Estimates, from a fitted model

Each compound, then its ML-estimated electron effective mass [m₀]
Bi1.38Sb0.62Se3: 0.234
Cd3N2 (cadmium nitride): 0.0484
Na3ScS3: 1.48
BaGe2S3: 0.71
Na0.7Ag0.3Cl: 0.466
Sc0.83Ga0.17N: 0.415
Li2MgGe (Fm-3m, no. 225): 0.400
Pb0.98Eu0.02Te: 0.057
DyAlCa3O6: 0.67
KBi0.16IAs3.84O6: 0.66
CsPrTe2: 0.469
Rb2ZrBr6: 1.92
Cs2HfBr6 (cesium hafnium bromide) (Fm-3m, no. 225): 1.80
PbSe0.81S0.19: 0.062
Li2Gd3AgSe4S2: 0.82
Al0.9Ga0.1N: 0.352
Cd1.45In1.1Sn0.4275Pb0.0225O4: 0.192
Tl2SiSe2.55S0.45: 0.437
LaGaTeO6: 0.57
K3Ni2Pd3F13: 3.83
GeCl2 (germanium dichloride): 0.93
Tl3SbSe3: 0.325
SeF4 (selenium tetrafluoride): 1.60
Rb6Ti2Te6O: 3.40